{"compound": "GaMg2SbO6", "space_group": "Cm, No. 8", "method": "ML-r2SCAN meta-GGA", "effective mass of electrons [m_0]": 0.3}
{"compound": "ScIn3 on SiGe(110)", "method": "ML-r2SCAN meta-GGA", "energy per unit interface area [J/m^2]": 0.6}